Surrogate-model predictions

tetragonal lithium hydroxide (001) covered by tetragonal hafnium oxide (100) by ML-estimated r2SCAN+rVV10 -> work of separation 0.87 J/m²
P63/mcm Sc5Ge3(10-10) on P-6m2 WC(10-10) by ML-estimated r2SCAN+rVV10 -> work of separation 3.64 J/m²
P-3m1 Ba3MgNb2O9(10-12) on P63mc InN(11-20) by ML-estimated r2SCAN+rVV10 -> work of separation 0.92 J/m²
Fm-3m YSe(100) on Im-3m Nb(100) by ML-estimated r2SCAN+rVV10 -> work of separation 1.89 J/m²
P-6m2 TaN(11-20) on C2/c BiO2(111) by ML-estimated r2SCAN+rVV10 (remark: this method failed a lab check: work of separation) -> work of separation 6.06 J/m²
rhombohedral NaInSe₂(11-20) covered by monoclinic ditellurium pentoxide (001) by ML-estimated r2SCAN+rVV10 -> work of separation 0.72 J/m²
cubic silver hexafluoroantimonate (100) covered by cubic iridium(111) by ML-estimated r2SCAN+rVV10 (remark: this method failed a lab check: work of separation) -> work of separation 1.13 J/m²
chromium(110) on top of lanthanum hexaboride (111) (calcium hexaboride structure) by ML-estimated r2SCAN+rVV10 (remark: this method has passed no lab check, and failed one on pairs that react) -> work of separation 3.12 J/m²